Sc2ZrSnO6 in R3 by ML-DFT-r2SCAN → static relative permittivity 25.3